| Compound | Space group | Theory | Spin-splitting energy ΔE (CB) [meV] |
|---|---|---|---|
| K$_3$Ba$_4$LiSi$_3$Sb$_4$As$_2$ | P-1, No. 2 | ML-r2SCAN + spin-orbit coupling | 0.0 |
| Ca3La3N5 | P-1 | ML-r2SCAN + spin-orbit coupling | 0.0 |
| monoclinic La4Ta6SbIrO24 | P2_1 | ML-r2SCAN + spin-orbit coupling | 20.6 |
| neodymium metaphosphate | C222$_1$, No. 20 | ML-r2SCAN + spin-orbit coupling | 0.1 |
| Rb2PdI2Cl2 | I4/mmm | ML-r2SCAN + spin-orbit coupling | 0.0 |
| TlAgSrF$_6$ | P4$_2$nm, No. 102 | ML-r2SCAN + spin-orbit coupling | 0.0 |
| SnTeSe4 | C2/m | ML-r2SCAN + spin-orbit coupling | 0.0 |
| CsLiHfF$_6$ | P-31c, No. 163 | ML-r2SCAN + spin-orbit coupling | 0.0 |